# ML estimates (not simulated directly)

ML-r2SCAN predicts that a neutral missing Mg atom (VMg) in monoclinic La5Mg2 in C2/c (Mg-rich) has a formation energy of 1.18 eV. ML-r2SCAN+U gives a neutral missing O atom (VO) in cubic Sr13La3Y8Ta8O48 in F-43m (O-rich) a formation energy of 6.48 eV. ML-r2SCAN predicts that a neutral missing N atom (VN) in rhombohedral Y8NSe4S3 in R-3m (N-rich) has a formation energy of 4.19 eV. ML-r2SCAN gives a neutral Se vacancy in Ba2CoSe3 in Immm (Se-rich) a formation energy of 2.87 eV. ML-r2SCAN gives a neutral Ag vacancy in Ho2Tl2V3Ag3O13 in R3c (Ag-rich) a formation energy of 1.03 eV. ML-r2SCAN predicts that a neutral missing N atom (VN) in orthorhombic CaNiSnN2 in Pmmm (N-rich) has a formation energy of 0.78 eV. ML-r2SCAN predicts that a neutral I vacancy in CaInIO6 in P-31c (I-rich) has a formation energy of 8.99 eV. ML-r2SCAN+rVV10 gives a neutral missing In atom (VIn) in cubic Pb3InTe4 in Fm-3m (In-rich) a formation energy of 0.57 eV.